Estimated by a model fitted to DFT

tetragonal Mn$_2$Au(110) covered by tetragonal Mo$_3$B$_2$(100) by ML-predicted r²SCAN+rVV10 => work of separation 3.6 J/m²
trigonal Rb$_2$PtC$_2$(10$\bar{1}$0) covered by hexagonal titanium(10$\bar{1}$1) by ML-predicted r²SCAN+rVV10 (remark: this method failed a lab check: work of separation) => work of separation 0.5 J/m²
cubic YPt$_3$(110) covered by orthorhombic CaAg(111) by ML-predicted r²SCAN+rVV10 => work of separation 3.3 J/m²
wurtzite-derived Mg$_2$PN$_3$(100) covered by cubic ZrRu(110) by ML-predicted r²SCAN+rVV10 (remark: this method failed a lab check: work of separation) => work of separation 1.6 J/m²
pyrochlore calcium pyrotantalate (100) covered by cubic magnesium ditelluride (100) by ML-predicted r²SCAN+rVV10 => work of separation 1 J/m²
Fm-3m Au(100) on P21/c Pb2O3(10-1) by ML-predicted r²SCAN+rVV10 (remark: this method failed a lab check: work of separation) => work of separation 1 J/m²
Pbam Y4C5(100) on P-3m1 CaO2H2(0001) by ML-predicted r²SCAN+rVV10 (remark: this method failed a lab check: work of separation) => work of separation 1 J/m²
tetragonal zirconia(100) covered by cubic magnesium sulfide (100) by ML-predicted r²SCAN+rVV10 => work of separation 0.8 J/m²
β′-NbRu(101) covered by tetragonal yttrium disilicide (101) by ML-predicted r²SCAN+rVV10 => work of separation 3.5 J/m²
tetragonal Mn$_3$Ga(001) covered by hexagonal scandium diboride (11$\bar{2}$0) by ML-predicted r²SCAN+rVV10 => work of separation 3.5 J/m²
monoclinic scandium tantalate (11$\bar{1}$) covered by hexagonal beryllium(10$\bar{1}$0) by ML-predicted r²SCAN+rVV10 (remark: this method failed a lab check: work of separation) => work of separation 1.4 J/m²
scheelite-type SrZnF$_4$(101) covered by tetragonal tribarium silicate (001) by ML-predicted r²SCAN+rVV10 => work of separation 1.2 J/m²
orthorhombic SrCaSi(001) covered by orthorhombic TaNi$_3$(001) by ML-predicted r²SCAN+rVV10 (remark: this method failed a lab check: work of separation) => work of separation 2.5 J/m²
cubic gallium phosphide (110) covered by bcc niobium(110) by ML-predicted r²SCAN+rVV10 (remark: this method failed a lab check: work of separation) => work of separation 3 J/m²
PbFCl-type calcium hydride bromide (001) covered by cubic titanium carbide (100) by ML-predicted r²SCAN+rVV10 (remark: this method failed a lab check: work of separation) => work of separation 0.2 J/m²
Pm-3m NdZn(110) on P63/mmc Ti2AlN(0001) by ML-predicted r²SCAN+rVV10 => work of separation 3 J/m²
monoclinic hafnium trisulfide (001) covered by orthorhombic dicobalt silicide (100) by ML-predicted r²SCAN+rVV10 (remark: this method failed a lab check: work of separation) => work of separation 2 J/m²
palladium(111) bonded to andalusite-type Al$_2$SiO$_5$(101) by ML-predicted r²SCAN+rVV10 (remark: this method failed a lab check: a work of adhesion's change between two substrates) => work of separation 0.9 J/m²
silica(110) (I$\bar{4}$2d) covered by cubic praseodymium hexaboride (111) by ML-predicted r²SCAN+rVV10 (remark: this method failed a lab check: work of separation) => work of separation 1.4 J/m²
orthorhombic Ru$_5$Si$_3$(010) covered by cubic hafnium nitride (100) by ML-predicted r²SCAN+rVV10 => work of separation 3.4 J/m²
tetragonal Sr$_4$As$_2$O(001) covered by CrB-type tantalum monoboride (001) by ML-predicted r²SCAN+rVV10 (remark: this method failed a lab check: work of separation) => work of separation 1.2 J/m²
P63mc InN(10-10) on I-42m Cu2CdGeSe4(001) by ML-predicted r²SCAN+rVV10 => work of separation 1.1 J/m²
Pm-3m YPt3(100) on C2/m Sr2Ru3O10(10-1) by ML-predicted r²SCAN+rVV10 => work of separation 3.6 J/m²
Fm-3m Cu(111) on P63mc ZnS(0001)A [4H polytype] by ML-predicted r²SCAN+rVV10 (remark: this method failed a lab check: work of separation) => work of separation 1.3 J/m²
cubic LaZn(100) covered by orthorhombic nickel monosilicide (111) by ML-predicted r²SCAN+rVV10 => work of separation 3.1 J/m²
trigonal silicon ditelluride (01$\bar{1}$1) covered by trigonal dititanium oxide (01$\bar{1}$1) by ML-predicted r²SCAN+rVV10 => work of separation 2.3 J/m²
orthorhombic Cu$_2$SnTe$_3$(121) covered by trigonal silver subfluoride (01$\bar{1}$1) by ML-predicted r²SCAN+rVV10 => work of separation 0.9 J/m²
tetragonal Hf$_2$Ge(211) covered by hexagonal Ta$_4$AlC$_3$(0001) by ML-predicted r²SCAN+rVV10 => work of separation 4.4 J/m²
CsCl-type SmRh(110) covered by B2 VTc(110) by ML-predicted r²SCAN+rVV10 => work of separation 3.6 J/m²
cubic niobium carbide (100) covered by cubic hafnium dodecaboride (100) by ML-predicted r²SCAN+rVV10 => work of separation 3.2 J/m²
cubic cesium hexachlorostannate (111) covered by rhombohedral barium hexafluorostannate (11$\bar{2}$0) by ML-predicted r²SCAN+rVV10 => work of separation 0.3 J/m²
tetragonal barium peroxide (001) covered by orthorhombic rhodium(III) sulfide (100) by ML-predicted r²SCAN+rVV10 => work of separation 0.6 J/m²